Machine-learning estimates, not calculations

Q: What does estimated HSE06 give for the Hf_Ga substitutional defect with the F_i defect as its nearest neighbour in β-Ga2O3?
A: The energy lowering upon pairing, Hf_Ga(+1) + F_i(0) → Hf_Ga–F_i(+1) is 0.42 eV.

Q: What does ML-estimated HSE06 give for a B atom occupying a Ga site paired with substitutional K on the Ga sublattice in zinc-blende GaAs in F-43m?
A: The binding energy (positive if they attract) (B_Ga(0) + K_Ga(-1) → B_Ga–K_Ga(-1)) is 0.57 eV.

Task: estimate the surrogate HSE06 result for the V_Ga-Li_i pair in wurtzite GaN in P63mc.
Answer: binding energy of the pair in charge state -1 2.62 eV

Q: What does ML-estimated HSE06 give for Be on the B sublattice with one Ge atom in place of a host B atom as its nearest neighbour in hexagonal BN?
A: The binding energy (positive if they attract) (between neutral defects) is 3.82 eV.

Q: What does surrogate HSE06 give for a vacant Si site beside a Na_Si substitution in sinoite (Si2N2O)?
A: The charge-conserving binding energy for Na_Si(-1) + v_Si(0) → Na_Si–v_Si(-1) is 3.25 eV.

Q: What does estimated HSE06 give for the 1NN complex of one C atom in place of a host Al atom with substitutional W on the Al site in alpha-Al2O3 in R-3c?
A: The binding energy for all-neutral constituents is 2.49 eV.

Q: What does ML-estimated HSE06 give for Ga on Zr's site next to interstitial O in monoclinic ZrO2?
A: The defect-pair binding energy for Ga_Zr(-1) + O_i(+1) → Ga_Zr–O_i(0) is 0.96 eV.

Task: estimate the ML-predicted HSE06 result for a complex of gallium substituting for silicon and a Zr_Si substitution in beta-Si3N4.
Answer: charge-conserving binding energy for Ga_Si(0) + Zr_Si(0) → Ga_Si–Zr_Si(0) 0.08 eV

Q: What does ML-estimated HSE06 give for Lu at an In site next to an extra, interstitial O atom in c-In2O3?
A: The binding energy of the +2 complex is 0.41 eV.

Q: What does surrogate HSE06 give for In on the Al sublattice in the first coordination shell of one As atom in place of a host N atom in wurtzite AlN?
A: The binding energy associated with As_N(0) + In_Al(0) → As_N–In_Al(0) is -0.07 eV.

Q: What does ML-estimated HSE06 give for B on Si's site next to interstitial Li in zinc-blende SiGe in F-43m (an ordered alloy)?
A: The binding energy (positive if they attract) (B_Si(-1) + Li_i(+1) → B_Si–Li_i(0)) is 0.36 eV.

Task: estimate the estimated HSE06 result for a missing O atom beside a Si_Sn substitution in rutile SnO2 in P42/mnm.
Answer: binding energy (Fermi level at the valence band's top) 0.37 eV

Q: What does ML-estimated HSE06 give for aluminum replacing a gallium atom paired with phosphorus substituting for indium in InGaZnO4 in P2/m (an ordered alloy)?
A: The binding energy associated with Al_Ga(0) + P_In(+2) → Al_Ga–P_In(+2) is 0.08 eV.

Task: estimate the ML-estimated HSE06 result for an extra H atom between lattice sites and the Mn interstitial on neighbouring sites in rutile GeO2 in P42/mnm.
Answer: pair binding energy (H_i(+1) + Mn_i(0) + e⁻ → H_i–Mn_i(0)) 0.67 eV

Q: What does estimated HSE06 give for a vacancy of Zn next to interstitial C in wurtzite ZnO?
A: The reaction energy gain for v_Zn(-1) + C_i(+2) → v_Zn–C_i(+1) is 4.17 eV.

Q: What does ML-estimated HSE06 give for one Mg atom in place of a host Zr atom paired with a single Zn atom replacing Zr at nearest-neighbour distance in ZrSiO4 in I41/amd?
A: The reaction energy gain for Mg_Zr(0) + Zn_Zr(0) → Mg_Zr–Zn_Zr(0) is 0.89 eV.

Task: estimate the ML-estimated HSE06 result for one Zn atom in place of a host Si atom paired with the C_O substitutional defect at nearest-neighbour distance in α-quartz SiO2 in P3221.
Answer: Fermi-level-dependent binding energy at the valence band's top 6.93 eV

Task: estimate the ML-HSE06 result for Ba on Hf's site next to Te on O's site in polar orthorhombic HfO2.
Answer: binding energy (positive if they attract) (Fermi level at mid-gap) 0.7 eV

Q: What does ML-HSE06 give for the Ca_Ti-Li_Ti complex in anatase (TiO2)?
A: The binding energy (positive if they attract) (between neutral defects) is 1.08 eV.

Q: What does ML-predicted HSE06 give for substitutional Mo on the C sublattice next to P replacing a C atom in diamond?
A: The binding energy (positive if they attract) (Mo_C(+2) + P_C(+1) → Mo_C–P_C(+3)) is -2.85 eV.

Q: What does ML-estimated HSE06 give for a vacancy of Ge next to interstitial K in diamond-cubic Ge?
A: The binding energy (Fermi level at the valence band's top) is 0.76 eV.

Q: What does estimated HSE06 give for Ba substituting for La paired with the K-on-La substitution at nearest-neighbour distance in hexagonal La2O3 in P-3m1?
A: The binding energy, neutral complex from neutral partners is 0.7 eV.

Q: What does ML-HSE06 give for C on Si's site next to interstitial Ni in 4H-SiC in P63mc?
A: The pair binding energy at total charge +2 is 1.08 eV.

Q: What does estimated HSE06 give for Nb on Mg's site next to Zn on Mg's site in rock-salt MgO?
A: The binding energy for E_F pinned at the conduction band's bottom is 0.57 eV.